Task: estimate the ML-r2SCAN result for the (100) face of Ba2Pt5In4 (Fmmm).
Answer: azimuthally averaged tensile surface stress 1.08 N/m

Q: What does ML-DD-RSH-CAM give for a phosphorus vacancy in MgGeAsP (I2_12_12_1) (remark: further charges may be stable)?
A: The trap depth Ec − Et (+1/0) is 1.37 eV.